Learned estimates of DFT results for possibly hypothetical materials (not calculations):

With ML-DFT-r2SCAN, we obtain for tetragonal Ba16MgGa2Sn6Rh3 (P4/nmm) a plasma frequency ω_p of 1.38 eV.
With ML-DFT-r2SCAN, we obtain for ZrTaCoAu (P4mm) a plasma frequency ω_p of 3.66 eV.
Calculations on Pd8AgSn2 (Immm) with ML-DFT-r2SCAN yield a plasma frequency ω_p of 4.73 eV.
With ML-DFT-r2SCAN, we obtain for tetragonal V2AlInC (P4/mmm) a plasma frequency ω_p of 2.05 eV.
With ML-DFT-r2SCAN, we obtain for rhombohedral Y6Sc2Cu4AgAu3 (R-3m) a plasma frequency ω_p of 3.07 eV.
With ML-DFT-r2SCAN, we obtain for triclinic Pd2PtZn9 (P-1) a plasma frequency ω_p of 6.23 eV.
With ML-DFT-r2SCAN, we obtain for tetragonal Ti3MnPt2 (I-4) a plasma frequency ω_p of 2.01 eV.
With ML-DFT-r2SCAN, we obtain for hexagonal TmPdZn (P-62m) a plasma frequency ω_p of 3.97 eV.
Calculations on monoclinic Ba8ZrSn3Au8 (C2/c) with ML-DFT-r2SCAN yield a plasma frequency ω_p of 1.43 eV.
Calculations on YMgScAgRu4 (P63/mmc) with ML-DFT-r2SCAN yield a plasma frequency ω_p of 3.73 eV.
Calculations on tetragonal Zr4MoPd3 (P4/mmm) with ML-r2SCAN, from the Fermi surface yield a mean intraband plasma frequency of 4.35 eV.
Calculations on tetragonal CrGa4AlIn2 (P4/mmm) with ML-DFT-r2SCAN yield a plasma frequency ω_p of 5.32 eV.
With ML-DFT-r2SCAN, we obtain for tetragonal BaNiZn6 (P4/mmm) a plasma frequency ω_p of 4.94 eV.
Calculations on rhombohedral Sr2Cu4Pt3Ge (R-3m) with ML-DFT-r2SCAN yield a plasma frequency ω_p of 3.84 eV.
Calculations on trigonal Ca2MgAu6 (P-3m1) with ML-DFT-r2SCAN yield a plasma frequency ω_p of 5.13 eV.
With ML-DFT-r2SCAN, we obtain for monoclinic ordered RhSn0.5Si0.5 (C2/m) a plasma frequency ω_p of 4.42 eV.